| Compound | Space group | Functional | Estimated band gap [eV] |
|---|---|---|---|
| Si1 Sr1 Te4 Zn2 | I$\bar{4}$2m | ML-HSE06 | 0.80 |
| B9 Cs4 Se9 | P$\bar{1}$ | ML-HSE06 | 3.39 |
| Al2 Cr3 Cu1 O10 Si1 | Cmc2$_1$ | ML-HSE06 | 2.78 |
| Cl5 Cs6 F3 I10 Ti3 | I222 | ML-HSE06 | 1.98 |
| Cu3TaS4 | P-43m | ML-HSEsol | 2.90 |
| Rb3CuF6 | I4/m | ML-HSE06 | 3.99 |
| BaZnF4 | I4/mcm | ML-HSE06 | 6.81 |
| Ba1 Cs2 O7 P2 | P2$_1$/c | ML-HSE06 | 6.56 |
| Cu1 Te2 Y1 | P2/m | ML-HSE06 | 0.81 |
| LiMg6TaZn3F24 | I-42m | ML-HSE06 | 7.30 |
| Hg1 Nb2 O6 | Pbcn | ML-HSE06 | 4.24 |
| Cl6 Cs1 In1 K1 Na1 | P2$_1$ | ML-HSEsol | 5.10 |